Estimated by a model fitted to DFT

## β-Ga2O3, Be_Ga-La_Ga pair
ML-predicted HSE06 results
energy lowering upon pairing, Be_Ga(0) + La_Ga(0) → Be_Ga–La_Ga(0): 0.61 eV

## monoclinic HfO2, C_i interstitial paired with a Co_i interstitial
ML-predicted HSE06 results
binding energy (attraction positive) for C_i(+4) + Co_i(+3) → C_i–Co_i(+7): -2.16 eV

## hexagonal BN, nearest-neighbor pair of Cu in place of one B atom and C substituting for N
surrogate HSE06 results
remark: shallow levels aren't counted
transition level for 0/-1 relative to the VBM: 1.83 eV

## germanium, diffusing Si interstitials in charge state +2
ML-predicted HSE06 results
long-range migration barrier: 1.23 eV

## GaAs (F-43m), diffusing Ge interstitials in charge state +4, zinc-blende
estimated HSE06 results
migration enthalpy: 1.71 eV

## monoclinic ZrO2, La on Zr's site next to a vacancy of Zr
estimated HSE06 results
complex binding energy for total charge -5: -0.16 eV

## Cu2O, +1 state of interstitial Au atoms, cuprite
ML-predicted r2SCAN results
migration enthalpy: 0.55 eV

## quartz-type GeO2, C in place of one Ge atom next to an extra, interstitial Cr atom
estimated HSE06 results
charge-neutral pair binding energy: 1.51 eV

## bixbyite Sc2O3, W substituting for Sc adjacent to Be substituting for Sc
estimated HSE06 results
remark: shallow levels aren't counted
(-2/-3) level measured from the valence band maximum: 5.62 eV

## Al2O3, Ni_Al-V_Al pair in the -2 charge state, corundum
surrogate r2SCAN results
migration barrier: 2.49 eV

## zinc-blende ZnSe, missing zinc atom beside aluminum replacing a zinc atom
ML-HSE06 results
remark: shallow levels aren't counted
transition level above valence band (0/-1): 0.38 eV

## wurtzite GaN, Mn_Ga-Na_Ga pair
ML-predicted HSE06 results
E_B (neutral): 1.83 eV